ML estimates for known or invented materials (not first-principles results)

Pmmn Cu3Al(021) covered by P-4m2 CdZnTe2(100) [zincblende (110)] was studied in ML-r2SCAN+rVV10 (remark: this method failed a lab check), where its ideal work of separation equals 1.18 J/m2. Within ML-r2SCAN+rVV10, Fm-3m RbCl(100) on R-3m CuAlO2(11-20) (remark: this method failed a lab check) is found to have an ideal work of separation of 0.48 J/m2. Pnma SrGd2O4(100) covered by Fm-3m TaN(100) was studied in ML-r2SCAN+rVV10 (remark: this method failed a lab check), where its ideal work of separation equals 1.04 J/m2. R-3m RbTmO2(10-14) covered by Fm-3m Yb(111) was studied in ML-r2SCAN+rVV10 (remark: this method failed a lab check), where its ideal work of separation equals 0.88 J/m2.